These calculated values have been blurred a little, so none is exact.

Approximate r2SCAN+rVV10 with HSE06 band edges VBO (WS₂ relative to BiOCl) for BiOCl on WS2 (remark: this method failed a lab check: barrier for holes): 2.33 eV.
In the approximate r2SCAN+rVV10 with HSE06 band edges description of 1L-BiOCl/1L-CdI₂, the CBO (BiOCl relative to CdI₂) is -1.1 eV.
[approximate DFT-r2SCAN] The metastable charge-state transition level (0/-) referenced to the VBM for the Cu-In pair (Cuᵢ–In_Hf) in baddeleyite-type hafnium oxide is 4.56 eV.
The value we adopt for the approximate DFT-r2SCAN solute–vacancy binding energy E_b (E_b > 0 for attraction) of V_Au-mediated Re_Au diffusion in fcc gold (#225) is about 0.1 eV.
For the charge-state transition level (2-/4-) referenced to the VBM of the C-C pair (C_O–C_O) in hafnium oxide (#29) (remark: a level of C_O–C_O may be missing), approximate DFT-r2SCAN yields 4.4 eV.
System: the H-Zn pair (Hᵢ–Zn_Al) in corundum (alumina); functional: approximate DFT-HSE06; charge-state transition level (0/2-) under the CBM: about 2.34 eV.
According to approximate DFT-r2SCAN, the grain boundary segregation free energy for P in Ag at 550 K equals -0.8 eV.
For CdCl2 on Sb2Te2Se, the approximate r2SCAN+rVV10 with HSE06 band edges CBO (CdCl₂ relative to Sb₂Te₂Se) is about 0.8 eV.
The short answer is that the approximate DFT-HSE06 change in the band offsets of GaP relative to Si for the GaP/Si(001) heterojunction with Ge replacing an interfacial Si atom (2D concentration of 1.69×10¹⁴ atoms per cm²) is 0.01 eV.
Going by approximate DFT-HSE06, the metastable charge-state transition level (0/-) under the CBM for the Si-Ga pair (Si_Al–Ga_Al) in α-alumina should be about 1.53 eV.
